Estimates, from a fitted model

For each compound: ML-estimated band gap [eV]; ML-estimated formation enthalpy [eV/atom]
Ge0.985In0.015Se2 (P-3m1, #164): 2.0 -0.33
Na2Cd0.05Zn0.95Si2S6: 3.6 -1.09
Sr2BiTeH3I2: 1.4 -0.92
Ga2SnGeTe6: 0.69 -0.31
SrTa2As2O11: 3.8 -2.48
Zn0.77Hg0.23Se: 1.5 -0.70
CuHgSe1.88S0.12O6: 2.8 -0.88
YScFe2CoO7: 1.5 -2.59
GaBiTeCl4 (I-4, #82): 2.2 -1.02
YbMg1.84Gd0.16Bi2: 0.16 -0.65
Cs3Bi1.7Sb0.3Cl9: 3.0 -1.62
ZnHf0.94Ti0.06N2: 2.6 -1.18
RbCuPSe3: 1.9 -0.60
K2Nd2Ti2.85Y0.15O10: 3.4 -3.30
Ag0.2Cs0.8ScO2: 4.0 -2.92
Ga2CuSe3.8S0.2: 1.6 -0.65
In4Ge3Se10: 1.6 -0.48
SrLa2Hf3O10: 5.3 -3.82
Lu0.2Sb1.8TeS2 (Pnma, #62): 0.9 -0.39
Cu2.07Cd1.0494Sr0.0106Ge0.86Si0.1Se4: 1.4 -0.42
Sr2NiO3: 2.0 -2.44
Ca3GaSb3: 0.71 -0.92
LaIn2.94Ga0.06S6: 1.3 -1.17
Pr2Pt2O5: 2.0 -2.33
ZnCrC2: 1.1 0.03
ordered Si0.5Ge0.5Se2: 2.4 -0.46
Lu2NiFe0.02Ca0.98O6: 1.5 -2.90
K2PAu0.64Pd0.36: 1.3 -0.53
O2FN: 4.6 -0.29
Ge4Rb8S15: 2.9 -1.03
Ba3AlO4Br (Pnma, #62): 5.1 -3.13
Ba3Nd0.16Gd1.84P4S16: 3.4 -1.41